Sn₉Ga₆La₂Ca₄ in C2/m, No. 12 / ML-DFT-r2SCAN / E_form (SOC) -0.5 eV/atom
Tl₂SiGeCl₆ in Cm, No. 8 / ML-r2SCAN+rVV10 / valence-band density-of-states effective mass 2.5 mₑ
Na6Mn2FeO3F7 in P3m1 / ML-r2SCAN+U / modulus of elasticity in tension 86 GPa
Pd2Nb3Sn in P4/mmm / ML-DFT-r2SCAN / Debye characteristic temperature 321 K
Pt₉Y₂Ge in P4/mmm, No. 123 / ML-DFT-r2SCAN / absorptive part of the interband relative permittivity at 3 eV 20
RuSi(100) [P2₁3] covered by PdCoO₂(01-12) [R-3m] / ML-r2SCAN+rVV10 / interfacial dipole 0.3 eV
NdNa₃I₆ in C2, No. 5 / ML-r2SCAN+rVV10 shifted to the HSE06 gap / birefringence in the long-wavelength limit 0.013
SrMg₂Bi₂(0001) [P-3m1] covered by MoO₂(101) [P4₂/mnm] / ML-r2SCAN+rVV10 / shortest nearest-neighbour distance across the interface 2.0 Å